Estimated by a model fitted to DFT

ML-predicted r²SCAN+rVV10 run on Cu(110)/Zn2SnO4(001) [spinel (100)] stack (remark: this method failed a lab check: work of separation) finished: work of separation = 1.8 J/m²
ML-predicted r²SCAN+rVV10 run on Cu(100)/LiC(011) stack (remark: this method failed a lab check: work of separation) finished: work of separation = 1.29 J/m²
ML-predicted r²SCAN+rVV10 run on fcc Co(100)/ScPd3(100) stack finished: work of separation = 3.55 J/m²
ML-predicted r²SCAN+rVV10 run on Mo(110) on TaSi2(11−21) (C40 structure) (remark: this method has passed no lab check, and failed one on pairs that react) finished: work of separation = 4.42 J/m²
ML-predicted r²SCAN+rVV10 run on Ti(10-10)/NbSe2(0001) stack finished: work of separation = 2.91 J/m²
ML-predicted r²SCAN+rVV10 run on Ba2OTe(001)/CaZnF4(001) stack finished: work of separation = 0.69 J/m²
ML-predicted r²SCAN+rVV10 run on NbIr3(100)/Zr2Ni(110) stack finished: work of separation = 5.61 J/m²
ML-predicted r²SCAN+rVV10 run on Pm-3m Ni3Si(111) on P63/mmc C(0001) finished: work of separation = 0.4 J/m²
ML-predicted r²SCAN+rVV10 run on Pm-3n Nb3Au(100) on F-43m ZnSe(110) (remark: this method failed a lab check: work of separation) finished: work of separation = 1.91 J/m²
ML-predicted r²SCAN+rVV10 run on PtTe(0001)/Co2FeAl(100) stack finished: work of separation = 2.21 J/m²
ML-predicted r²SCAN+rVV10 run on P63/mmc NiSb(0001) on R-3m YOF(0001) (remark: this method failed a lab check: work of separation) finished: work of separation = 1.14 J/m²
ML-predicted r²SCAN+rVV10 run on WN(0001)/Ti(10-11) stack finished: work of separation = 7.13 J/m²